Fm-3m Co2FeAl(110) on P-1 HfZrO4(001) [baddeleyite (001)]; ML-r²SCAN+rVV10 with HSE06 band edges (remark: this method failed a lab check); n-type barrier height: 1.53 eV